These calculated values have been blurred a little, so none is exact

Calculations on the C_O-Si_Hf pair in monoclinic HfO2 with approximate HSE06 yield a ε(+4/+3) above the valence band maximum of 2.29 eV.
Calculations on a F interstitial neighboring vanadium on the Si site in 4H-SiC with approximate hybrid DFT (HSE06) yield a binding energy E_b for vanadium_Si[0] + Fᵢ[−1] -> (vanadium_Si–Fᵢ)[−1] (energy cost of separating the pair) of 0.27 eV.
Calculations on the nearest-neighbour configuration of Li substituting for Ga and S substituting for N in wurtzite GaN with approximate HSE06 yield a pair binding energy (Li_Ga(0) + S_N(+1) → Li_Ga–S_N(+1)) of 1.06 eV.
Calculations on a nearest-neighbor pair of Ga substituting for Al and Be substituting for Al in wurtzite AlN with approximate HSE06 yield a binding energy for Be_Al(-1) + Ga_Al(0) → Be_Al–Ga_Al(-1) of 0.01 eV.